Every entry in this file is a machine-learned estimate of what the listed functional would return, not a calculated or measured result. Some random noise has been added.

The ML-estimated HSE06 value of the defect-defect binding energy for interstitial Mn directly beside an extra S atom between lattice sites in ZrSiO4 (I41/amd) (remark: all defects neutral) is 3.4 eV.
Turning to P on the Si sublattice at the buried interface of Ru2Si-covered SiGe(001) (remark: an idealized interface), the ML-estimated r2SCAN dopant segregation energy (best interface site relative to the semiconductor interior, negative if the interface is preferred) amounts to -1.2 eV.
The table lists the ML-estimated r2SCAN+rVV10 relaxed film-substrate work of separation for the Ag(111)/WSi2(001) (molybdenum disilicide structure) stack with 7.3 atoms/nm² of P between the layers (remark: this method has passed no lab check, and failed one on pairs that react) as about 1.15 J/m2.
Applied to the complex formed when an extra Cl atom between lattice sites joins a vacant site bordered by one B in substitutional positions in silicon, ML-estimated HSE06 gives the interstitial trapping energy (energy before capture minus energy after, neutral charge states throughout) as 4.4 eV.
The entry for the nearest-neighbour pair of an extra S atom between lattice sites and the Cr interstitial in SiGe (F-43m) records the ML-estimated HSE06 binding energy (drop in energy from two distant neutral defects to one neutral pair) as 1.0 eV.
As for Pb(001)/Sn-ended Zr2SnC(0001) (211 MAX structure) with 2.2 F atoms per square nanometre between film and substrate (remark: not checked against measurements), the relaxed work of separation (cost per unit area of detaching the film, with the impurity on the more favourable face) with ML-estimated r2SCAN comes out at 0.7 J/m².
Based on ML-estimated HSE06, the binding energy for the C interstitial and one Sb atom in place of a host O atom side by side in SnO2 (P42/mnm) (remark: all defects neutral) is estimated at 0.3 eV.
For Ag at an interstitial site adjacent to Ga substituting for N in Si2N2O (Cmc21), we find the ML-estimated HSE06 pair binding energy (energy of the isolated neutral defects minus that of the neutral pair) to be about 3.68 eV.
Turning to a complex of interstitial Au and a single F atom replacing S at nearest-neighbour separation in ZnS (F-43m), the ML-estimated HSE06 binding energy (energy released when two neutral defects form a neutral pair) amounts to about 2.7 eV.
